{"compound": "Sr-terminated strontium hafnate (010)/copper(001) interface", "method": "ML-r²SCAN+rVV10", "remark": "this method failed a lab check", "Young contact angle θ_Y [deg]": 120}
{"compound": "Bi(0001) on MgO(110) (rock salt structure)", "method": "ML-r²SCAN+rVV10", "remark": "this method failed a lab check", "Young contact angle θ_Y [deg]": 35}